Predictions of a model fitted to DFT for materials that may not exist (not simulated directly):

Compound	Symmetry	System	Functional	Remark	Result
La3IrO7	Cmcm	neutral oxygen vacancy defect, O-rich limit	ML-DFT (r2SCAN)	-	formation energy 2.76 eV
tungsten carbide-type MoC(10−10) with an Ag(001) overlayer	-	-	ML-r²SCAN+rVV10	this method failed a lab check	work of separation 2.39 J/m²
LiAl5O8	P4332	-	ML-hybrid DFT (HSE06)	-	electronic permittivity 2.91
LuCuS2	P3m1	-	ML-r²SCANh	-	electronic permittivity 6.90
Te	C2/m	yttrium dissolved at low concentration	ML-r²SCAN+rVV10	-	heat of solution from its element -3.14 eV
Al2SiO5	P-1	S on O's site	ML-r²SCAN with HSE06 band edges	further charges may be stable	transition level above valence band (0/-1) 7.07 eV
Dy3In2Si10Pt15	P4/mmm	-	ML-DFT (r2SCAN)	-	shear modulus 52 GPa
AlS	R-3m	-	ML-r²SCAN+rVV10	-	hole mass 0.62 m_e
crystalline Ni3Ir/amorphous HfO2 stack	-	-	ML-DFT (r2SCAN)	a learned potential made the glass	unrelaxed work of separation 1.59 J/m²
junction between In0.1875Al0.8125As0.75P0.25 and AlP on a (110) GaP substrate	-	-	ML-HSE06+SOC	this method failed a lab check	electron barrier from the first layer into the second 0.11 eV
Y2ThGe2Te	Pmmn	-	ML-DFT (r2SCAN)	-	estimated band gap 0.00 eV
junction between SrHf0.5Zr0.5O3 and AgSb0.75Ta0.25O3 on a (001) YInO3 substrate	-	-	an ML model of a dielectric-dependent hybrid+SOC	this method failed a lab check	hole barrier from the first layer into the second -0.95 eV